Estimated by a model fitted to DFT

estimated HSE06 gives the Re_Si-Zn_Si pair in α-quartz SiO2 a fixed-charge binding energy for Re_Si(+1) + Zn_Si(-1) → Re_Si–Zn_Si(0) of 2.79 eV. ML-HSE06 gives Ca at a site normally held by Hf with substitutional N on the O site as its nearest neighbour in HfO2 (Pca21) a fixed-charge binding energy (q = +2) of 2.27 eV. ML-r2SCAN gives interstitially diffusing C with charge -2 in Si (diamond-cubic) an activation energy for migration of 0.57 eV. ML-estimated HSE06 gives a nearest-neighbor pair of a Mn_i interstitial and Sn on the La site in rhombohedral LaAlO3 (remark: shallow levels aren't counted) a transition level above valence band (+4/+3) of 1.7 eV. surrogate HSE06 gives bismuth in place of one carbon atom next to an extra, interstitial manganese atom in diamond a binding energy for E_F pinned at mid-gap of 1.08 eV. ML-predicted HSE06 gives Zn on the Ti site beside a Mo atom occupying a Ti site in anatase TiO2 (I41/amd) a binding energy at E_F = mid-gap of 0.6 eV. ML-predicted HSE06 gives substitutional Ti on the Si site paired with S occupying one N site at nearest-neighbour distance in β-Si3N4 (P63/m) an energy released by the reaction S_N(+1) + Ti_Si(-1) → S_N–Ti_Si(0) of 1.27 eV. estimated HSE06 gives Cl on Si's site next to interstitial H in 4H-SiC (P63mc) (remark: shallow levels aren't counted) a +1/0 charge-state transition energy above the VBM of 1.96 eV. estimated HSE06 gives a single Cu atom replacing Mo in the first coordination shell of a single W atom replacing Mo in 2H-MoS2 a pair binding energy at total charge -1 of -0.05 eV. ML-predicted HSE06 gives Ga on Ge's site next to W on Ge's site in diamond-cubic Ge (Fd-3m) (remark: shallow levels aren't counted) a (+1/0) level measured from the valence band maximum of 0.67 eV. ML-estimated r2SCAN predicts that the +2 state of S_Te with a neighbouring V_Te in CdTe (zinc-blende) has a migration barrier of 1.15 eV. surrogate HSE06 predicts that a Nb atom occupying a Zr site beside Cl substituting for O in monoclinic ZrO2 (remark: shallow levels aren't counted) has an energy of the -1/-2 transition below the conduction band bottom of 0.07 eV. estimated HSE06 gives a P atom occupying a B site beside a Mg atom occupying a B site in h-BN (P63/mmc) an equilibrium binding energy at the conduction band's bottom of 0.39 eV. surrogate HSE06 gives one P atom in place of a host Al atom adjacent to N substituting for O in theta-Al2O3 a reaction energy gain for N_O(-1) + P_Al(-2) → N_O–P_Al(-3) of -0.53 eV. ML-predicted HSE06 predicts that a complex of Ti substituting for Sn and an extra, interstitial Ni atom in rutile SnO2 has a binding energy (positive if they attract) (between neutral defects) of 0.37 eV. ML-predicted HSE06 predicts that substitutional Ti on the W site with substitutional Be on the W site as its nearest neighbour in bulk 2H-WSe2 has a binding energy of the neutral pair of 0.59 eV.